# Properties predicted by machine learning for materials that may not exist

Within ML-r2SCAN, SrCaGaSn5 (P312) is found to have an estimated E_gap of 0.00 eV.

BaSc2TiRu3Au (P4/mmm) was studied in ML-r2SCAN, where its estimated E_gap equals 0.00 eV.